Estimates for ideal, clean interfaces

According to ML-predicted r2SCAN+rVV10, the Li3NbO4(110)/CdSnP2(110) interface has a work of separation of 0.64 J/m². At the ML-predicted r2SCAN+rVV10 level, Al(001) on ZrO2(111) (baddeleyite structure) (remark: this method failed a lab check: a work of adhesion's change between two substrates) shows a work of separation of 1.07 J/m². At the ML-predicted r2SCAN+rVV10 level, the Y2BiO2(103)/Nb2B3(010) interface shows a work of separation of 2.38 J/m². At the ML-predicted r2SCAN+rVV10 level, the Zn3Mo2O9(101)/Ag2BaSnS4(001) interface shows a work of separation of 0.58 J/m². According to ML-predicted r2SCAN+rVV10, the IrSi(011)/ZnWO4(110) interface (remark: this method failed a lab check: work of separation) has a work of separation of 2.44 J/m². At the ML-predicted r2SCAN+rVV10 level, Pnma Ni2Ge(100) on Pm-3m ErMg(110) shows a work of separation of 3.17 J/m². At the ML-predicted r2SCAN+rVV10 level, the AcH2(111)/Nb2Se3(10-1) interface shows a work of separation of 1.34 J/m². At the ML-predicted r2SCAN+rVV10 level, the V3Ge(110)/In(001) interface shows a work of separation of 3.07 J/m². At the ML-predicted r2SCAN+rVV10 level, the Hf3Si2(110)/Na(110) interface shows a work of separation of 1.49 J/m². According to ML-predicted r2SCAN+rVV10, the CdTe(110)/SnTe(100) interface has a work of separation of 0.44 J/m². At the ML-predicted r2SCAN+rVV10 level, the LaRh2(110)/BaTe3(001) interface (remark: this method failed a lab check: work of separation) shows a work of separation of 2.03 J/m². At the ML-predicted r2SCAN+rVV10 level, the Ba2MgWO6(100)/Ba2CaWO6(001) interface shows a work of separation of 2.92 J/m². At the ML-predicted r2SCAN+rVV10 level, the Hf(10-11)/BaS(100) interface (remark: this method failed a lab check: work of separation) shows a work of separation of 1.11 J/m². According to ML-predicted r2SCAN+rVV10, the SiTe2(0001)/ZnP2(001) interface (remark: this method failed a lab check: work of separation) has a work of separation of 0.45 J/m². According to ML-predicted r2SCAN+rVV10, the Y2BiO2(001)/Bi2TeO5(100) interface (remark: this method failed a lab check: work of separation) has a work of separation of 2.58 J/m². At the ML-predicted r2SCAN+rVV10 level, the YPd3(111)/Pd3Te2(021) interface shows a work of separation of 2.36 J/m². At the ML-predicted r2SCAN+rVV10 level, Cmcm HfGe2(001) on Pm-3m Ba3SnO(110) shows a work of separation of 1.09 J/m². According to ML-predicted r2SCAN+rVV10, Pnma Ir2Si(001) on R-3m RbTmS2(10-11) (remark: this method failed a lab check: work of separation) has a work of separation of 1.04 J/m². At the ML-predicted r2SCAN+rVV10 level, the interface between Be(0001) and Mo-terminated CuAl2-type Mo2B(001) (remark: this method has passed no lab check, and failed one on pairs that react) shows a work of separation of 4.58 J/m². At the ML-predicted r2SCAN+rVV10 level, the SrTl(100)/ZnTe(110) interface (remark: this method failed a lab check: work of separation) shows a work of separation of 1.06 J/m². According to ML-predicted r2SCAN+rVV10, the FePd(001)/Ru2Si(100) interface has a work of separation of 5.77 J/m². At the ML-predicted r2SCAN+rVV10 level, I4/mmm Sr2ZnN2(001) on I4/mmm Rb2HgO2(101) shows a work of separation of 0.62 J/m². At the ML-predicted r2SCAN+rVV10 level, the Sb2Te(0001)/Bi2Te2Se(0001) interface (remark: this method failed a lab check: work of separation) shows a work of separation of 0.36 J/m². At the ML-predicted r2SCAN+rVV10 level, the TaN(10-10) [P-6m2]/NiSb(10-11) interface shows a work of separation of 1.7 J/m². According to ML-predicted r2SCAN+rVV10, the SrAg5(10-10)/Co2Si(101) interface has a work of separation of 2.36 J/m². At the ML-predicted r2SCAN+rVV10 level, the interface between Au(001) and rock salt-type NaF(110) (remark: this method failed a lab check: a work of adhesion's change between two substrates) shows a work of separation of 0.5 J/m². At the ML-predicted r2SCAN+rVV10 level, the CuInS2(101)/KI(110) interface shows a work of separation of 0.46 J/m². According to ML-predicted r2SCAN+rVV10, the ScF3(110)/Bi2OS2(001) interface has a work of separation of 0.32 J/m². At the ML-predicted r2SCAN+rVV10 level, P21/m ZrTe3(001) on P-3m1 BaMg2Sb2(0001) (remark: this method failed a lab check: work of separation) shows a work of separation of 0.54 J/m². At the ML-predicted r2SCAN+rVV10 level, the Hf3AlN(021)/tetragonal GeO2(101) interface (remark: this method failed a lab check: work of separation) shows a work of separation of 4.39 J/m². At the ML-predicted r2SCAN+rVV10 level, the ZrN(100)/ZrH2(101) interface shows a work of separation of 1.62 J/m². According to ML-predicted r2SCAN+rVV10, P-3m1 PdTe2(0001) on F-43m GaAs(111)A (remark: this method failed a lab check: work of separation) has a work of separation of 0.66 J/m².